Estimates, from a fitted model

For each compound: ML-estimated melting point [kelvins]; ML-estimated modulus of rigidity [GPa]; ML-estimated characteristic Debye temperature [K]; ML-estimated volume per atom [Å³]; ML-estimated ΔH_f [eV per atom]
DyMg₂W₂ | 1600 45.6 262 20.7 0.09
Li₂Dy₆ZrO₁₂ | 2300 66 405 13.33 -3.6
LuRuN₂ | 2000 112 414 11.47 -0.9
I₃Sc | 1000 9.2 134 38.3 -1.4
Na1.8Li0.2SeO4 (Fddd) | 940 20.5 360 13.79 -1.6
K₃ScCl₆ | 950 9.3 226 29.2 -2.4
LaCu₃ | 1100 24.4 224 18.40 -0.15
Cd₃Se₂Br₂ (#199) | 980 11.5 153 28.1 -0.8
Tl7CdF9 | 670 11.1 145 20.7 -1.8
Lu₂₆Al₈In₉ | 1400 37.1 212 25.3 -0.48
CeGeH8Pb3O11 | 780 19.3 262 11.85 -1.5
Lu₂₆In₉Co₈ | 1300 37.0 209 23.6 -0.44
CTe | 840 17.5 205 22.6 0.67
Hf₁₁Au₁₀ | 2100 65 246 19.13 -0.57
FeRh₃ | 1800 118 432 13.44 -0.09
ordered Se₀.₂S₀.₈Hg | 1000 15.4 153 25.4 -0.23